Machine-learning estimates, not calculations

zinc-blende SiGe, Lu_Ge-Be_i pair, an ordered alloy by ML-HSE06 -> Fermi-level-dependent binding energy at mid-gap 0.86 eV
wurtzite ZnO (P63mc), nearest-neighbour configuration of a single Si atom replacing Zn and substitutional Re on the Zn site by ML-estimated HSE06 -> binding energy for E_F pinned at the conduction band's bottom -0.98 eV
monoclinic ZrO2, Hf_Zr-Mo_Zr complex by ML-HSE06 -> binding energy (positive if they attract) (Hf_Zr(0) + Mo_Zr(-1) → Hf_Zr–Mo_Zr(-1)) -0.02 eV
wurtzite GaN (P63mc), Hf on Ga's site next to Na on Ga's site by surrogate HSE06 -> binding energy (positive if they attract) (Hf_Ga(+1) + Na_Ga(-2) → Hf_Ga–Na_Ga(-1)) 1.09 eV